Properties predicted by machine learning for possibly hypothetical materials.

Al₀.₈₁₂₅In₀.₁₈₇₅Sb/In₀.₇₅Ga₀.₂₅As₀.₀₆₂₅Sb₀.₉₃₇₅ (substrate: InP(001))
functional: ML-HSE06 + spin-orbit coupling
remark: this method failed a lab check
band offset VBM(In₀.₁₈₇₅Al₀.₈₁₂₅Sb) − VBM(In₀.₇₅Ga₀.₂₅As₀.₀₆₂₅Sb₀.₉₃₇₅): -0.47 eV

Ga₀.₅₆₂₅In₀.₄₃₇₅P/Al₀.₆₂₅Ga₀.₃₇₅As₀.₄₃₇₅P₀.₅₆₂₅ (substrate: In₀.₄₃₇₅Ga₀.₅₆₂₅P(001))
functional: ML-HSE06 + spin-orbit coupling
remark: this method failed a lab check
band offset VBM(In₀.₄₃₇₅Ga₀.₅₆₂₅P) − VBM(Al₀.₆₂₅Ga₀.₃₇₅As₀.₄₃₇₅P₀.₅₆₂₅): 0.06 eV

GaSb₀.₁₂₅As₀.₈₇₅/In₀.₁₈₇₅Al₀.₆₂₅Ga₀.₁₈₇₅P (substrate: GaAs(001))
functional: ML-HSE06 + spin-orbit coupling
remark: this method failed a lab check
band offset VBM(GaAs₀.₈₇₅Sb₀.₁₂₅) − VBM(In₀.₁₈₇₅Al₀.₆₂₅Ga₀.₁₈₇₅P): 0.97 eV

GaP₀.₄₃₇₅As₀.₅₆₂₅/GaAs (substrate: Ge(110))
functional: ML-HSE06 + spin-orbit coupling
remark: this method failed a lab check
band offset VBM(GaAs₀.₅₆₂₅P₀.₄₃₇₅) − VBM(GaAs): -0.15 eV

In₀.₆₂₅Al₀.₃₇₅As₀.₅₆₂₅P₀.₄₃₇₅/Al₀.₉₃₇₅In₀.₀₆₂₅As (substrate: In₀.₁₈₇₅Al₀.₈₁₂₅As(001))
functional: ML-HSE06 + spin-orbit coupling
remark: this method failed a lab check
band offset VBM(In₀.₆₂₅Al₀.₃₇₅As₀.₅₆₂₅P₀.₄₃₇₅) − VBM(In₀.₀₆₂₅Al₀.₉₃₇₅As): 0.17 eV

GaSb₀.₃₁₂₅As₀.₆₈₇₅/Al₀.₇₅Ga₀.₂₅As₀.₈₁₂₅P₀.₁₈₇₅ (substrate: In₀.₃₇₅Al₀.₆₂₅As(001))
functional: ML-HSE06 + spin-orbit coupling
remark: this method failed a lab check
band offset VBM(GaAs₀.₆₈₇₅Sb₀.₃₁₂₅) − VBM(Al₀.₇₅Ga₀.₂₅As₀.₈₁₂₅P₀.₁₈₇₅): 0.67 eV

In₀.₆₂₅Ga₀.₃₇₅As₀.₆₈₇₅P₀.₃₁₂₅/Ga₀.₇₅In₀.₂₅P (substrate: GaAs(001))
functional: ML-HSE06 + spin-orbit coupling
remark: this method failed a lab check
band offset VBM(In₀.₆₂₅Ga₀.₃₇₅As₀.₆₈₇₅P₀.₃₁₂₅) − VBM(In₀.₂₅Ga₀.₇₅P): 0.44 eV

Ge/Sn₀.₀₆₂₅Si₀.₉₃₇₅ (substrate: Si₀.₇₁₈₇₅Ge₀.₂₈₁₂₅(001))
functional: ML-HSE06 + spin-orbit coupling
remark: this method failed a lab check
band offset VBM(Ge) − VBM(Si₀.₉₃₇₅Sn₀.₀₆₂₅): 0.79 eV